Compound, Space group, System, Functional, Remark, Result
monoclinic Ca2MnN3, C2/c, -, ML-DFT (LDA), -, incompressibility 121 GPa
Nb7TcB8O32, I-42m, "neutral Nb vacancy, Nb-rich", ML-DFT (r2SCAN), -, formation enthalpy 10.63 eV
TiSi2(111) (Fddd) on hexagonal WS2(0001), -, -, ML-r²SCAN+rVV10 with HSE06 band edges, this method failed a lab check, electron injection barrier 0.69 eV
cubic ZnS(100) on trigonal BaSb2O6(10-12), -, -, ML-r²SCAN+rVV10 with HSE06 band edges, -, valence band offset ΔEv (positive if lower in BaSb2O6) 2.62 eV
cubic Ir8Ru13Sb8, F-43m, -, ML-DFT (r2SCAN), -, incompressibility 244 GPa
monoclinic P5YSb3Al6HfO23N, C2, -, ML-hybrid DFT (HSE06), -, enthalpy of formation -2.52 eV atom⁻¹
CuPd(110) on GeO2(110) (rutile structure), -, -, ML-r²SCAN+rVV10 with HSE06 band edges, -, electron injection barrier 0.83 eV
rhombohedral ThNbC2(0001) surface, R-3m, -, "ML-BEEF-vdW, on RPBE's structures", -, adsorption energy ΔE_H calculated with the BEEF-vdW functional -0.78 eV
β-Al0.5In0.25Ga1.25O3/β-In0.5Al0.5GaO3 heterostructure (substrate: β-Ga2O3(−201)), -, -, an ML model of a dielectric-dependent hybrid with spin–orbit coupling, this method failed a lab check, conduction band offset ΔEc (positive if lower in β-Al0.5In0.25Ga1.25O3) -0.17 eV
tetragonal CaAgSi3, I4mm, -, ML-PBEsol with spin–orbit coupling, -, resistivity ρ at 300 K 18.9 μΩ cm
crystalline AgIr/amorphous SiO2, -, -, ML-DFT (r2SCAN), a learned potential made the glass, unrelaxed work of separation 0.37 J/m^2
triclinic Na3H5Se4O16, P-1, at 300 K, ML-DFT (r2SCAN), -, isotopically pure lattice thermal conductivity 0.99 W m-1 K-1